Estimated by a model fitted to DFT

Compound & Symmetry & Case & Functional & Remark & Result \\
\hline
polar orthorhombic HfO$_2$ & - & Lu hopping between interstitial positions, 3+ charge state & estimated DFT-HSE06 & - & migration barrier 2.56 eV \\
wurtzite AlN & P6$_3$mc & (As$_{Al}$–Hf$_{Al}$) defect complex & surrogate DFT-HSE06 & shallow levels aren't counted & (+1/-1) transition level above the valence band 4.31 eV \\
zinc blende ZnSe & - & Mo hopping between interstitial positions, 1+ charge state & ML-DFT-r2SCAN & - & migration barrier 0.91 eV \\
Si & Fd-3m & Se migration by the interstitial mechanism, diamond-cubic, charge 0 & estimated DFT-r2SCAN & - & migration barrier 1.42 eV \\
BN & F-43m & Br migration by the interstitial mechanism, zinc-blende, charge -1 & estimated DFT-r2SCAN & - & migration barrier 2.43 eV \\
sinoite (Si$_2$N$_2$O) & - & (Si$_{N}$–Vac$_{O}$) defect complex & ML-predicted DFT-HSE06 & - & complex binding energy (Si$_{N}$′ + Vac$_{O}^{×}$ → (Si$_{N}$-Vac$_{O}$)′, isolated defects minus complex) 0.75 eV \\
ZnO & P63mc & C migration by the interstitial mechanism, wurtzite, charge -2 & estimated DFT-r2SCAN & - & migration barrier 1.47 eV \\
AlAs & F-43m & Ta migration by the interstitial mechanism, zinc-blende, charge +2 & ML-DFT-r2SCAN & - & migration barrier 1.91 eV \\
α-Al2O3 & R-3c & C on O's site next to interstitial F & ML-estimated DFT-HSE06 & shallow levels aren't counted & (-1/-2) double acceptor level above the valence band 5.16 eV \\
α-quartz GeO$_2$ & - & Nb hopping between interstitial positions, 1+ charge state & surrogate DFT-r2SCAN & - & migration barrier 1.6 eV \\
diamond (C) & - & (Pd$_{C}$–Sn$_{C}$) defect complex & ML-predicted DFT-HSE06 & - & complex binding energy (Fermi level in the middle of the gap, isolated defects minus complex) 0.82 eV \\
2H-MoS$_2$ & P6$_3$/mmc & (Ge$_{Mo}$–Ti$_{Mo}$) defect complex & ML-DFT-HSE06 & - & complex binding energy (Ge$_{Mo}^{×}$ + Ti$_{Mo}$′ → (Ge$_{Mo}$-Ti$_{Mo}$)′, isolated defects minus complex) 0.17 eV \\
ZB InP & - & (F$_{P}$–Si$_{In}$) defect complex & surrogate DFT-HSE06 & - & complex binding energy (F$_{P}^{×}$ + Si$_{In}^{•}$ → (F$_{P}$-Si$_{In}$)$^{•}$, isolated defects minus complex) 0.68 eV \\
zinc blende GaAs & - & (Ba$_{Ga}$–Mg$_{Ga}$) defect complex & estimated DFT-HSE06 & - & complex binding energy (Fermi level in the middle of the gap, isolated defects minus complex) -0.18 eV \\
3C-SiC & - & (Vac$_{C}$–Na$_{i}$) defect complex & surrogate DFT-HSE06 & shallow levels aren't counted & (+1/0) donor level below the conduction band 0.32 eV \\
α-quartz SiO$_2$ & P3$_2$21 & (P$_{O}$–Na$_{i}$) defect complex & estimated DFT-HSE06 & - & complex binding energy (P$_{O}$′ + Na$_{i}$′ → (P$_{O}$-Na$_{i}$)′′, isolated defects minus complex) 0.33 eV \\
BeO & P63mc & Zr migration by the interstitial mechanism, wurtzite, charge +2 & ML-predicted DFT-r2SCAN & - & migration barrier 1.7 eV \\
tetragonal ZrSiO$_4$ & I4$_1$/amd & (Vac$_{O}$–Cu$_{i}$) defect complex & surrogate DFT-HSE06 & - & complex binding energy (Vac$_{O}^{••}$ + Cu$_{i}^{•}$ → (Vac$_{O}$-Cu$_{i}$)$^{•••}$, isolated defects minus complex) 0.1 eV \\
α-SnO & P4/nmm & (As$_{O}$–Si$_{Sn}$) defect complex & ML-estimated DFT-HSE06 & shallow levels aren't counted & (0/-1) acceptor level above the valence band 0.31 eV \\
monoclinic Ga$_2$O$_3$ & - & (Ge$_{Ga}$–Ga$_{i}$) defect complex & ML-estimated DFT-HSE06 & shallow levels aren't counted & (+2/0) transition level above the valence band 4 eV \\
tetragonal HfSiO$_4$ & I4$_1$/amd & (P$_{Si}$–Re$_{Si}$) defect complex & ML-estimated DFT-HSE06 & shallow levels aren't counted & (-3/-4) transition level above the valence band 6.77 eV \\
zinc blende SiGe & F$\bar{4}$3m & (Ga$_{Ge}$–Sn$_{Ge}$) defect complex, an ordered alloy & estimated DFT-HSE06 & - & complex binding energy (Ga$_{Ge}$′ + Sn$_{Ge}^{×}$ → (Ga$_{Ge}$-Sn$_{Ge}$)′, isolated defects minus complex) 0 eV \\
monoclinic InGaZnO$_4$ & P2/m & (As$_{Zn}$–F$_{O}$) defect complex, an ordered alloy & surrogate DFT-HSE06 & - & complex binding energy (As$_{Zn}^{•}$ + F$_{O}^{•}$ + 2 e⁻ → (As$_{Zn}$-F$_{O}$)$^{×}$, isolated defects minus complex) -0.11 eV \\
tetragonal rutile SnO$_2$ & - & (Cu$_{Sn}$–N$_{O}$) defect complex & surrogate DFT-HSE06 & shallow levels aren't counted & (+4/+2) transition level below the conduction band 2.03 eV \\